Surrogate-model predictions

crystal & method & work of separation [J/m²] \\
\hline
β-Mo2N (001)/orthorhombic V3B4 (110) stack & surrogate r2SCAN+rVV10 & 4.5 \\
cubic LaRu2 (100)/cubic YSe (100) stack & surrogate r2SCAN+rVV10 & 1.8 \\